Estimates, from a fitted model

Columns: ML-estimated band gap [electron-volts]; ML-estimated thermal conductivity κ [W/(m K)]
Cs3F4 (space group P42/mbc) 4.3 0.70
Dy3InS6 (space group Cmc21) 2.3 1.39
FeGe0.2Sn0.8Te 0.34 1.98
ordered SrTe0.5S0.5 3.7 4.21
Tl0.8In0.71Sn0.29Se2 1.7 0.429
KLaS0.02Se1.98 3.2 2.34
Gd0.94Er0.06OBiS2 1.0 1.76
SmRb3As2S8 2.3 0.79
Cu2GeS2.33Se0.67 1.5 1.50
Tl3.97K0.03O3 1.4 1.07
FeGa3BaO7 2.8 2.81
CdBaGeSe4 2.6 0.80
PtTiBa2O6 2.0 3.09
Tl2Zn5.6Cd0.4S7 2.7 1.54
ScBMgO4 6.3 8.3
Al2Ga4O9 5.7 9.5
Ti3Eu2Ca6S14 1.4 1.12
CoCr2S0.1O3.9 2.7 7.6
MgN2O2S2 3.6 3.06
LiMgH3 4.9 6.5
Pb2Sb2O2Se3 0.9 0.85
BaEu2O4 (space group Pnma) 3.6 2.60
IrSe1.84O0.16 0.74 4.24
Ca0.99La0.01SnO3 4.6 4.41
Na0.94Li0.06Si2N3 (space group Cmc21) 5.6 12.5
Cs1.96Rb0.04AgSbCl6 2.7 0.419
Cu8Ge0.85Sn0.15Se6 1.0 0.94
ZnSm2S4 2.7 1.88
BiTi2KSe6 0.71 0.60
Ti(WO4)2 3.4 3.70
Mg0.58Mn0.42GeN2 (space group Pna2_1) 2.9 11.4
RbSbTe2Se6 1.4 0.52